# ML estimates

ML-DFT-r2SCAN run on Mg4CuSn2 (Cmmm) finished: cohesive energy (E_coh) = 2.6 eV/atom
ML-r²SCAN+U run on Cs4CoMo4O15 (P-1) finished: mean-field ordering temperature = 1.5 K
ML-r²SCAN+rVV10 run on cubic CdSe(110) deposited on orthorhombic In4Se3(010) finished: minimum interfacial distance = 2.8 angstrom
ML-DFT-r2SCAN run on TaNbSi (Fmmm) finished: average elastic wave velocity vm = 3.8 km/s
ML-DFT-r2SCAN run on BaSr6O(AsO4)4 (R-3m) finished: estimated minimum direct energy gap = 3.6 eV
ML-DFT-r2SCAN run on CuBe2Al4 (Cmcm) finished: cohesive energy (E_coh) = 3.6 eV/atom
ML-r²SCAN+U run on Zn7Fe4Mo3As2O26 (P63/mmc), at a temperature of 300 K finished: heat-capacity-weighted anharmonic phonon linewidth as a percentage of frequency = 3.3
ML-r²SCAN+U run on LaInGaBO6 (P-1), at a temperature of 300 K finished: percent of heat-carrying phonon scattering due to four-phonon processes = 8
ML-r²SCAN+rVV10 run on YAlO3(010) covered by Ni(001) (remark: this method failed a lab check) finished: Young–Dupré contact angle = 101 degrees
ML-r²SCAN+U run on SbLa3Mn2Cr2O12 (C2) finished: largest spin magnetic moment in an atom-centered sphere = 3.8 Bohr magnetons
ML-r²SCAN+U run on Ca2Nb2CrCo2O10 (P21/c) finished: separation between the lowest conduction band and the next one of the same spin = 0.0 eV
ML-r²SCAN+rVV10 run on AgCuHgPSe4 (I-4), at a temperature of 300 K finished: constant-volume heat capacity = 1.6 MJ/(m³ K)